Neural-network predictions.

1. Li2SrMnHf2O8 (space group P-3): ML-r2SCAN+U and HSE06 high-frequency dielectric constant 4.20
2. MgPbTeO6 (space group P-31c): ML-HSE06 high-frequency dielectric constant 4.01
3. Mg6ZnCd6Sb10 (space group P21): ML-r2SCAN and r2SCAN+rVV10 high-frequency dielectric constant 14.8
4. MgSb4O8 (space group P-1): ML-r2SCAN optical dielectric constant calculated with r2SCAN 4.75
5. EuB2O4 (space group Pccn): ML-r2SCAN high-frequency dielectric constant 3.42
6. BaCaMg2Sb2O (space group P63/mmc): ML-r2SCAN and r2SCAN+rVV10 high-frequency dielectric constant 7.88
7. H2ZnSiS4 (space group I-4): ML-r2SCAN optical dielectric constant calculated with r2SCAN 4.54
8. Gd2Y6Ti3W4O30 (space group Cmcm): ML-r2SCAN high-frequency dielectric constant 4.77
9. BaSrCo2Mo2S7 (space group C2/m): ML-r2SCAN high-frequency dielectric constant 9.3
10. Lu2Zr2O7 (space group C2/m): ML-r2SCAN optical dielectric constant calculated with r2SCAN 3.55
11. Sr3GeO5 (space group P4/ncc): ML-HSE06 high-frequency dielectric constant 3.17
12. CdIn2GeN4 (space group I-42m): ML-r2SCAN high-frequency dielectric constant 7.60
13. Ag2CdSiSe4 (space group I-4): ML-r2SCAN optical dielectric constant calculated with r2SCAN 7.04
14. Lu6Si4S17 (space group P2/c): ML-r2SCAN high-frequency dielectric constant 5.68
15. Li6Ca3MgNb2N8 (space group Pm): ML-r2SCAN optical dielectric constant calculated with r2SCAN 5.27
16. MgGaAlO4 (space group P4122): ML-r2SCAN optical dielectric constant calculated with r2SCAN 3.23
17. Mn5(SO4)(OH)8 (space group P-1): ML-HSE06 high-frequency dielectric constant 2.81
18. La2CeNiMo4O16 (space group P4/mmm): ML-HSE06 high-frequency dielectric constant 5.04
19. MnIn2SnO6 (space group R3): ML-HSE06 high-frequency dielectric constant 4.11
20. ClLiGa2Se4 (space group I-4): ML-HSE06 high-frequency dielectric constant 5.39
21. RbCd(SiO3)F (space group P-6c2): ML-r2SCAN high-frequency dielectric constant 2.63
22. LaY2Si6N11 (space group P4bm): ML-HSE06 high-frequency dielectric constant 4.68
23. AgCoInF6 (space group P-31c): ML-r2SCAN+U and HSE06 high-frequency dielectric constant 2.30
24. Ba3Ca9As8 (space group Ia-3d): ML-r2SCAN and r2SCAN+rVV10 high-frequency dielectric constant 6.98
25. BaSr5IrO9 (space group Cmcm): ML-HSE06 high-frequency dielectric constant 4.11
26. GeSi3O (space group P3): ML-r2SCAN high-frequency dielectric constant 9.1
27. Sr2FeO3F (space group P4/nmm): ML-HSE06 high-frequency dielectric constant 3.67
28. Cs6CaSe4 (space group P63mc): ML-r2SCAN high-frequency dielectric constant 3.52
29. Ba4Te3S (space group P2/c): ML-r2SCAN and r2SCAN+rVV10 high-frequency dielectric constant 5.16
30. Zn8Al8BiSb7S8 (space group R3m): ML-r2SCAN optical dielectric constant calculated with r2SCAN 8.4
31. CaWO4 (space group C2): ML-r2SCANh high-frequency dielectric constant 3.65
32. RbY2AgS4 (space group Cmcm): ML-r2SCAN high-frequency dielectric constant 5.48